{"formula": "NiSc2ZnO6", "sg": "C2/c", "xc": "ML-r2SCAN+U", "stiffness matrix element C12 [GPa]": 127}
{"formula": "Co(SO4)F", "sg": "P-1", "xc": "ML-r2SCAN+U", "stiffness matrix element C12 [GPa]": 27}
{"formula": "Tm2Co3Sn", "sg": "P63/mmc", "xc": "ML-r2SCAN meta-GGA", "stiffness matrix element C12 [GPa]": 75}
{"formula": "Ba2La6PtAg", "sg": "Pnma", "xc": "ML-r2SCAN meta-GGA", "stiffness matrix element C12 [GPa]": 16}